crystal & space group & case & method & remark & result \\
\hline
MgBi$_{2}$ & I4$_{1}$22 & N substitutional on Bi (N$_{Bi}$), in the growth regime where the defect forms most readily & ML-r2SCAN with HSE06 band edges & further charges may be stable & formation energy ΔE$_{f}$ with the Fermi level at the center of the bandgap 3.19 eV \\
Be2Ge2AsP3 & C2 & interstitial Li & an ML model of the study of a defect (r2SCAN, against HSE06's band edges) & further charges may be stable & defect formation energy for a midgap Fermi level, minimized over the allowed atomic chemical potentials 1.01 eV \\
Al5In9Ga6O30 & Cm & interstitial O, in the growth that favours it most & ML-r2SCAN with HSE06 band edges & further charges may be stable & formation energy ΔE$_{f}$ with the Fermi level at the center of the bandgap 2.81 eV \\
CaZrV$_{2}$O$_{8}$ & I$\bar{4}$m2 & F substitutional on O (F$_{O}$), in the growth regime where the defect forms most readily & ML-r2SCAN with HSE06 band edges & further charges may be stable & formation energy ΔE$_{f}$ with the Fermi level at the center of the bandgap -0.16 eV \\
ZnO & P63mc & Li on Zn's site, in the growth that favours it most & ML-r2SCAN with HSE06 band edges & further charges may be stable & formation energy ΔE$_{f}$ with the Fermi level at the center of the bandgap 0.78 eV \\
AgInTeSe & Cc & interstitial H, in the growth that favours it most & ML-r2SCAN+rVV10 with HSE06 band edges & further charges may be stable & formation energy ΔE$_{f}$ with the Fermi level at the center of the bandgap 1.44 eV \\
BaGa(BO3)F2 & P63/m & S on F's site, in the growth that favours it most & ML-r2SCAN with HSE06 band edges & further charges may be stable & formation energy ΔE$_{f}$ with the Fermi level at the center of the bandgap 2.41 eV \\
MgZnSn2As4 & I-4 & S on As's site, in the growth that favours it most & ML-r2SCAN+rVV10 with HSE06 band edges & further charges may be stable & formation energy ΔE$_{f}$ with the Fermi level at the center of the bandgap 1.12 eV \\
rhombohedral LaCrO₃ (lanthanum chromite) & R3̄c & Cr self-interstitial, in the growth environment that most promotes this defect & ML-r2SCAN with HSE06 band edges & further charges may be stable & formation energy ΔE$_{f}$ with the Fermi level at the center of the bandgap 4.37 eV \\
LiFeSi$_{2}$Ge$_{2}$O$_{10}$ & C2/c & Si-on-Fe antisite (Si$_{Fe}$), in the growth regime where the defect forms most readily & ML-r2SCAN with HSE06 band edges & further charges may be stable & formation energy ΔE$_{f}$ with the Fermi level at the center of the bandgap 0.92 eV \\
RbAgTe & Pnma & Ag vacancy (V$_{Ag}$), in the growth regime where the defect forms most readily & ML-r2SCAN+rVV10 with HSE06 band edges & further charges may be stable & formation energy ΔE$_{f}$ with the Fermi level at the center of the bandgap -0.15 eV \\
HgZn$_{2}$S$_{3}$ & Fdd2 & Sm substitutional on Zn (Sm$_{Zn}$), in the growth regime where the defect forms most readily & ML-r2SCAN with HSE06 band edges & further charges may be stable & formation energy ΔE$_{f}$ with the Fermi level at the center of the bandgap 1.12 eV \\
Nd$_{4}$In$_{2}$Te$_{9}$ & P4$_{2}$/n & Nd vacancy (V$_{Nd}$), in the growth regime where the defect forms most readily & ML-r2SCAN with HSE06 band edges & further charges may be stable & formation energy ΔE$_{f}$ with the Fermi level at the center of the bandgap 1.44 eV \\
GaAlN$_{2}$ & P3m1 & Cr substitutional on Ga (Cr$_{Ga}$), in the growth regime where the defect forms most readily & ML-r2SCAN with HSE06 band edges & further charges may be stable & formation energy ΔE$_{f}$ with the Fermi level at the center of the bandgap 1.17 eV \\
Hf$_{3}$GeO$_{8}$ & I$\bar{4}$2m & H interstitial (H$_{i}$) & an ML model of the study of a defect (r2SCAN, against HSE06's band edges) & further charges may be stable & defect formation energy for a midgap Fermi level, minimized over the allowed atomic chemical potentials 1.46 eV \\
Zn$_{4}$Se$_{3}$Te & C2 & F substitutional on Se (F$_{Se}$) & an ML model of the study of a defect (r2SCAN, against HSE06's band edges, with one trapped carrier's self-interaction removed) & further charges may be stable & defect formation energy for a midgap Fermi level, minimized over the allowed atomic chemical potentials 1.25 eV \\
Y$_{2}$CoPdO$_{6}$ & P2$_{1}$/c & Nb substitutional on Co (Nb$_{Co}$), in the growth regime where the defect forms most readily & ML-r2SCAN with HSE06 band edges & further charges may be stable & formation energy ΔE$_{f}$ with the Fermi level at the center of the bandgap 2.13 eV \\
CsHoCdTe3 & Cmcm & Te vacancy, in the growth that favours it most & ML-r2SCAN+rVV10 with HSE06 band edges & further charges may be stable & formation energy ΔE$_{f}$ with the Fermi level at the center of the bandgap 1.40 eV \\
GaAl$_{2}$N$_{3}$ & Cc & Sn substitutional on Ga (Sn$_{Ga}$), in the growth regime where the defect forms most readily & ML-r2SCAN with HSE06 band edges & further charges may be stable & formation energy ΔE$_{f}$ with the Fermi level at the center of the bandgap 1.42 eV \\
Pr$_{2}$PtS$_{5}$ & Pbam & Pt self-interstitial (Pt$_{i}$), in the growth regime where the defect forms most readily & ML-r2SCAN with HSE06 band edges & further charges may be stable & formation energy ΔE$_{f}$ with the Fermi level at the center of the bandgap 1.49 eV \\
In$_{3}$AlAs$_{4}$ & P$\bar{4}$3m & Zn substitutional on In (Zn$_{In}$), in the growth regime where the defect forms most readily & ML-r2SCAN+rVV10 with HSE06 band edges & further charges may be stable & formation energy ΔE$_{f}$ with the Fermi level at the center of the bandgap 0.22 eV \\
PtSiS & R3 & S vacancy (V$_{S}$), in the growth regime where the defect forms most readily & ML-r2SCAN+rVV10 with HSE06 band edges & further charges may be stable & formation energy ΔE$_{f}$ with the Fermi level at the center of the bandgap 2.59 eV \\
BiSF & P4/nmm & interstitial F, in the growth that favours it most & ML-r2SCAN with HSE06 band edges & further charges may be stable & formation energy ΔE$_{f}$ with the Fermi level at the center of the bandgap 1.40 eV \\
Ga$_{3}$AlN$_{4}$ & Pm & C substitutional on N (C$_{N}$), in the growth regime where the defect forms most readily & ML-r2SCAN with HSE06 band edges & further charges may be stable & formation energy ΔE$_{f}$ with the Fermi level at the center of the bandgap 2.06 eV \\